{"formula": "Mn5RhAl6", "sg": "Cmmm", "xc": "ML-DFT-r2SCAN", "plasma frequency [eV]": 3.30}
{"formula": "KIn6Co4Ge3P6", "sg": "Pmmn", "xc": "ML-DFT-r2SCAN", "plasma frequency [eV]": 2.28}